Neural-network predictions:

Calculations on an Al$_3$Sc (111)/Ru-terminated RuSi (111) stack with ML-r2SCAN+rVV10 (remark: this method failed a lab check) yield an adhesion work (no more than twice the surface energy of the metal) of 2.89 J/m².

Calculations on a Cu (111)/Mo$_2$C (110) stack with ML-r2SCAN+rVV10 (remark: this method failed a lab check) yield an adhesion work (no more than twice the surface energy of the metal) of 3.47 J/m².

With ML-r2SCAN+rVV10, we obtain for Ru(0001) on Si-ended Mo5Si3(110) (W5Si3 structure) (remark: this method failed a lab check) an adhesion work (no more than twice the surface energy of the metal) of 4.25 J/m².

Calculations on an Ag (111)/MgB$_2$ (10$\bar{1}$1) stack with ML-r2SCAN+rVV10 (remark: this method failed a lab check) yield an adhesion work (no more than twice the surface energy of the metal) of 2.02 J/m².